Predictions of a model fitted to DFT for real and hypothetical materials (not calculations):

We ran ML-r²SCAN+rVV10 with HSE06 band edges on the cubic Li₂S(111)/tetragonal CaCrO₄(110) heterojunction and found that its valence band lineup (film measured from the substrate) is 2.69 eV.
When the hexagonal BN(0001)/cubic Sc₂O₃(100) heterojunction is calculated with ML-r²SCAN+rVV10 with HSE06 band edges, the valence band lineup (film measured from the substrate) is 0.64 eV.
When La3Zn3Ge2 (Cmcm) is calculated with ML-r2SCAN, the ħω_p is 1.89 eV.
When cubic Pd(100) on top of cubic GaAs(110) is calculated with ML-r²SCAN+rVV10 with HSE06 band edges (remark: this method failed a lab check), the electron barrier height is 0.71 eV.